Zr₆MoZn₅ in Cmmm
functional: ML-r2SCAN
LSPR quality factor −ε′/ε″ (λ = 633 nm): 0.0

Li₃MgAg₅Sn in P-4m2
functional: ML-r2SCAN
LSPR quality factor −ε′/ε″ (λ = 633 nm): 2.0

La₄NiSe₃ in Cmmm
functional: ML-r2SCAN+rVV10
LSPR quality factor −ε′/ε″ (λ = 633 nm): 0.0

ZrIr₅Au₂ in Fmmm
functional: ML-r2SCAN
LSPR quality factor −ε′/ε″ (λ = 633 nm): 0.2

CaPd₂Ga₆ in P6/mmm
functional: ML-r2SCAN
LSPR quality factor −ε′/ε″ (λ = 633 nm): 0.3

LaIrCu₃ in C2/m
functional: ML-r2SCAN
LSPR quality factor −ε′/ε″ (λ = 633 nm): 0.1

Ca2Mg3Ag in R-3m
functional: ML-r2SCAN
LSPR quality factor −ε′/ε″ (λ = 633 nm): 2.8

Sc2Zn2Bi in P4/mbm
functional: ML-r2SCAN
LSPR quality factor −ε′/ε″ (λ = 633 nm): 0.1

Sc₄Co₂PtZn in R-3m
functional: ML-r2SCAN
LSPR quality factor −ε′/ε″ (λ = 633 nm): 0.0

Eu3Rh4Ga2 in C2/m
functional: ML-r2SCAN
LSPR quality factor −ε′/ε″ (λ = 633 nm): 0.1

Ca₂RhAl₆ in C2/m
functional: ML-r2SCAN
LSPR quality factor −ε′/ε″ (λ = 633 nm): 0.1

LaHfNb₂N₄ in P2/m
functional: ML-r2SCAN
LSPR quality factor −ε′/ε″ (λ = 633 nm): 0.6

BaAlInNi₂GePd₂ in I4/mmm
functional: ML-r2SCAN
LSPR quality factor −ε′/ε″ (λ = 633 nm): 0.3

Mg₈ZnIn₄Ga₃Rh₄ in P2₁/m
functional: ML-r2SCAN
LSPR quality factor −ε′/ε″ (λ = 633 nm): 0.3

CaZrInGa9 in P4/mmm
functional: ML-r2SCAN
LSPR quality factor −ε′/ε″ (λ = 633 nm): 0.8

Sc2GaAu4Al in R-3m
functional: ML-r2SCAN
LSPR quality factor −ε′/ε″ (λ = 633 nm): 0.7